Estimates, from a fitted model

RbHTeSeF$_4$ has an ML-estimated volume per atom that is 19.20 Å³.